# Properties predicted by machine learning for known or invented materials (not calculations)

FeSn/SiGe(001) metal-semiconductor junction by ML-r2SCAN with HSE06 band edges (remark: this method failed a lab check) => electron barrier 0.66 eV
interface between Ag(001) and ZnGa2O4(001) by ML-r2SCAN+rVV10 (remark: this method failed a lab check) => work of separation 0.99 J/m²
Ca2N homobilayer by ML-r2SCAN+rVV10 (remark: this method failed a lab check) => work of separation 0.504 J/m²
c-BN(110) with a bcc Li(110) overlayer by ML-r2SCAN+rVV10 (remark: this method failed a lab check) => work of separation 1.30 J/m²
Ag(110) contact to ML GaTe by ML-r2SCAN+rVV10 => unrelaxed work of separation 0.64 J/m²
HfZn4CrBi (space group R-3) by ML-r2SCAN => plasma frequency 2.83 eV
amorphous Ga37W30Si26Zn7 oxide by ML-r2SCAN+rVV10 (remark: a learned potential made the glass) => Young's modulus 49.0 GPa
(111) Hg2GeS2Se2 surface (space group #5) by ML-r2SCAN+rVV10 => surface energy 0.44 J/m2